# Learned estimates of DFT results for possibly hypothetical materials

YB₁₂ contact to InGaAs₂(001) | ML-r2SCAN with HSE06 band edges (remark: this method failed a lab check) | Schottky barrier Φ_p 0.7 eV
NbB on AlAs(110) | ML-r2SCAN with HSE06 band edges (remark: this method failed a lab check) | Schottky barrier Φ_p 1.2 eV
Pt₃Sn contact to diamond(111) | ML-r2SCAN with HSE06 band edges (remark: this method failed a lab check) | Schottky barrier Φ_p 1.1 eV
HfSi₂ contact to CdSe(0001) | ML-r2SCAN with HSE06 band edges (remark: this method failed a lab check) | Schottky barrier Φ_p 1.9 eV
TaRu on 3C-SiC(110) | ML-r2SCAN with HSE06 band edges (remark: this method failed a lab check) | Schottky barrier Φ_p 1.7 eV
Sc3CoC4 on GaAs(001) | ML-r2SCAN with HSE06 band edges (remark: this method failed a lab check) | Schottky barrier Φ_p 0.8 eV
Hf₅Sn₃ contact to c-BN(001) | ML-r2SCAN with HSE06 band edges (remark: this method failed a lab check) | Schottky barrier Φ_p 2.7 eV
ScCu₂Ga contact to InGaAs₂(110) | ML-r2SCAN with HSE06 band edges (remark: this method failed a lab check) | Schottky barrier Φ_p 0.8 eV
V₂Ga₅ contact to diamond(111) | ML-r2SCAN with HSE06 band edges (remark: this method failed a lab check) | Schottky barrier Φ_p 1.1 eV
MoRh₃ contact to O-terminated diamond(111) | ML-r2SCAN with HSE06 band edges (remark: this method failed a lab check) | Schottky barrier Φ_p 1.6 eV
ZrGa on GaSb(110) | ML-r2SCAN with HSE06 band edges (remark: this method failed a lab check) | Schottky barrier Φ_p 0.2 eV
TaPt3 on 3C-SiC(001) | ML-r2SCAN with HSE06 band edges (remark: this method failed a lab check) | Schottky barrier Φ_p 1.5 eV